K$_{2}$Na$_{2}$CoSb$_{2}$Rh [P2/m, no. 10] by ML-r2SCAN+rVV10 => ε$_{2}$^inter(3 eV) 6.0
Ru(0001)/Sr$_{2}$TiO$_{4}$(001) (K2NiF4 structure) interface by ML-r2SCAN+rVV10 (remark: this method failed a lab check) => contact angle 133 degrees
Sc$_{6}$SiBi$_{2}$ [P$\bar{6}$2m, no. 189] by ML-r²SCAN => ρ$_{0}$ × λ 35 ×10⁻¹⁶ Ω m²
BaScFe$_{2}$ [P4/mmm, no. 123] by ML-r²SCAN => bulk modulus 40 GPa